Values estimated by a neural network for known or invented materials.

We ran ML-DD-RSH-CAM on N on the Se site in As2SeS2 (P21/c, monoclinic) (remark: further charges may be stable) and found that its (0/-1) acceptor level above the valence band is 0.8 eV.
When a vacancy on the Se sublattice in Cd14SnSe16 (Pma2, orthorhombic) is calculated with ML-HSE (remark: further charges may be stable), the (0/-1) acceptor level above the valence band is 1.6 eV.
We ran ML-HSE on C on the As site in SrInAsSe (R3m, rhombohedral) (remark: further charges may be stable) and found that its (0/-1) acceptor level above the valence band is 0.2 eV.
When Li on the Mg site in BaLa2MgO5 (I4/mcm, tetragonal) is calculated with ML-r²SCAN with HSE06 band edges (remark: further charges may be stable), the (0/-1) acceptor level above the valence band is 0.8 eV.
When Ge on the Sb site in YPdSb (F-43m, cubic) is calculated with ML-r²SCAN with HSE06 band edges (remark: further charges may be stable), the (0/-1) acceptor level above the valence band is 0.0 eV.
We ran ML-r²SCAN+rVV10 with HSE06 band edges on Al on the Ti site in titanium disulphide (R-3m, rhombohedral) (remark: further charges may be stable) and found that its (0/-1) acceptor level above the valence band is 0.0 eV.
We ran ML-r²SCAN with HSE06 band edges on C on the O site in Sc4In2O9 (P-3c1, trigonal) (remark: further charges may be stable) and found that its (0/-1) acceptor level above the valence band is 3.2 eV.
We ran ML-r²SCAN with HSE06 band edges on a vacancy on the Cu sublattice in YCuTe2 (Pnma, orthorhombic) (remark: further charges may be stable) and found that its (0/-1) acceptor level above the valence band is 0.0 eV.
We ran ML-HSE on As on the O site in Na9Bi2Se2Br3O4 (Ama2, orthorhombic) (remark: further charges may be stable) and found that its (0/-1) acceptor level above the valence band is 1.8 eV.
When F on the Se site in Zn3SeS2 (Cc, monoclinic) is calculated with ML-HSE (remark: further charges may be stable), the (0/-1) acceptor level above the valence band is 2.4 eV.
We ran ML-HSE on La on the Ge site in La3AgGeTe7 (P63, hexagonal) (remark: further charges may be stable) and found that its (0/-1) acceptor level above the valence band is 0.1 eV.
We ran ML-r²SCAN with HSE06 band edges on a vacancy on the Nb sublattice in MgTaNbO6 (C2/m, monoclinic) (remark: further charges may be stable) and found that its (0/-1) acceptor level above the valence band is 2.0 eV.
We ran ML-HSE on Sn on the Si site in SrAg2SiS4 (I222, orthorhombic) (remark: further charges may be stable) and found that its (0/-1) acceptor level above the valence band is 1.3 eV.
When F on the Se site in BeMn7Se8 (F-43m, cubic) is calculated with ML-r²SCAN with HSE06 band edges (remark: further charges may be stable), the (0/-1) acceptor level above the valence band is 2.0 eV.
We ran ML-DD-RSH-CAM on interstitial O in FrScTe2O8 (Cmc21, orthorhombic) (remark: further charges may be stable) and found that its (0/-1) acceptor level above the valence band is 3.9 eV.
We ran ML-HSE on interstitial P in cadmium germanium diphosphide (I-42d, tetragonal) (remark: further charges may be stable) and found that its (0/-1) acceptor level above the valence band is 1.1 eV.
When Si on the vanadium site in Ba9Ca17VO27 (P3m1, trigonal) is calculated with ML-DD-RSH-CAM (remark: further charges may be stable), the (0/-1) acceptor level above the valence band is 4.0 eV.
We ran ML-r²SCAN+rVV10 with HSE06 band edges on Bi on the S site in bismuth sulphide (P-1, triclinic) (remark: further charges may be stable) and found that its (0/-1) acceptor level above the valence band is 1.2 eV.
When Li on the Ca site in Ca6Bi2AsP (P21/c, monoclinic) is calculated with ML-r²SCAN+rVV10 with HSE06 band edges (remark: further charges may be stable), the (0/-1) acceptor level above the valence band is 0.2 eV.
When Ni on the Ag site in Li9Ag3As4 (I-42m, tetragonal) is calculated with ML-HSE (remark: further charges may be stable), the (0/-1) acceptor level above the valence band is 0.6 eV.
When C on P's site in PtSi3P2 (P1) is calculated with ML-r²SCAN with HSE06 band edges (remark: further charges may be stable), the (0/-1) acceptor level above the valence band is 0.0 eV.
When Bi on the Sb site in K3SbO3 (P213, cubic) is calculated with ML-r²SCAN with HSE06 band edges (remark: further charges may be stable), the (0/-1) acceptor level above the valence band is 3.8 eV.
We ran ML-HSE on interstitial N in SrMg6Zn2N6 (Fmmm, orthorhombic) (remark: further charges may be stable) and found that its (0/-1) acceptor level above the valence band is 1.6 eV.
When a vacancy on the Sb sublattice in Li2Al4CdSb4S2 (R3m, rhombohedral) is calculated with ML-HSE (remark: further charges may be stable), the (0/-1) acceptor level above the valence band is 0.8 eV.